| crystal | space group | system | theory | result |
|---|---|---|---|---|
| K3RbAuBr5 | P4/mmm | - | ML-r2SCAN+rVV10 shifted to the HSE06 gap | real part of the refractive index at 589 nm with the electric field perpendicular to c 1.73 |
| hexagonal PtPd₂Mg₃Y₃ | P6̄2m, No. 189 | - | ML-DFT (r2SCAN) | absorption cross section per particle volume (C_abs/V) for a small sphere immersed in water, 700 to 1350 nm 5.39 μm²/μm³ |
| orthorhombic NiSi (011) on D03 Fe₃Si (110) | - | - | ML-r2SCAN+rVV10 | CPD -0.06 eV |
| tetragonal Al₂BaTeO₆ | P4mm, No. 99 | 300 K | ML-DFT (r2SCAN) | percentage of the inverse lifetime of heat-carrying phonons due to four-phonon collisions 8.3 |